ML-hybrid DFT (HSE06) gives glassy (SiO2)0.67(SrO)0.23(TiO2)0.1 (remark: a learned potential made the glass) an estimated gap with tail states of 4.66 eV.
ML-DFT (r2SCAN) gives glassy (SiO2)0.747(Y2O3)0.205(TiO2)0.048 (remark: a learned potential made the glass) an estimated gap with tail states of 3.75 eV.
ML-hybrid DFT (HSE06) gives glassy Si25As32Te4Se39 (remark: a learned potential made the glass) an estimated gap without tail states of 2.27 eV.
ML-hybrid DFT (HSE06) gives glassy Si0.56Sr0.3Mg0.14O0.829N0.487 (remark: a learned potential made the glass) an estimated gap with tail states of 4.01 eV.
ML-DFT (r2SCAN) gives glassy (SiO2)0.75(MgO)0.25 (remark: a learned potential made the glass) an estimated gap with tail states of 4.46 eV.
ML-r2SCAN+D3 predicts that glassy Ge35Si11Sb7Te10S37 (remark: a learned potential made the glass) has an estimated gap without tail states of 1.45 eV.
ML-hybrid DFT (HSE06) gives glassy Si0.94Ti0.03Sc0.03O1.701N0.189 (remark: a learned potential made the glass) an estimated gap with tail states of 4.22 eV.
ML-hybrid DFT (HSE06) predicts that glassy Ge32Sb30Te30Se8 (remark: a learned potential made the glass) has an estimated gap without tail states of 1.23 eV.